The following values are all machine-learning estimates of the named functional's results, rather than calculations or measurements. Some random noise has been added.

Next is the Ge_Si substitutional defect in the interfacial region of VGe2/Si(001) (remark: an idealized interface), where estimated r2SCAN puts the interface segregation energy (referenced to the dopant inside the semiconductor, negative if the best interface site attracts it) at about -0.31 eV.
With estimated r2SCAN, the interfacial dopant segregation energy for a single F interstitial at the interface between TiAl3 (D022) and Si(111) (remark: an idealized interface) is -1.64 eV.
The short answer is that the estimated r2SCAN dopant segregation energy for an interface between YPt2 and Si(110) containing the Ni_i defect (remark: an idealized interface) is -1.3 eV.
Estimated r2SCAN puts the interfacial dopant segregation energy for the Mg-on-Si substitution at the interface between Sc and SiGe(001) (remark: an idealized interface) at about -1.52 eV.
Question: For Se occupying one Si site at the junction of Ru and Si(111) (remark: an idealized interface), what is the energy of segregation (dopant at the optimal interface site minus dopant in the semiconductor) in estimated r2SCAN? Answer: -1.61 eV.
The estimated r2SCAN number for the segregation energy (energy change on moving the dopant from inside the semiconductor to its most stable interface site) of interstitial Cr placed at the NiSi2-on-Ge(001) interface (remark: an idealized interface) is -3.5 eV.
Result for Bi occupying one Si site at the interface that Si(110) forms with Pt2Sn3 (remark: an idealized interface), estimated r2SCAN level, segregation energy (best interface site versus semiconductor bulk, negative values favour pile-up): -0.7 eV.
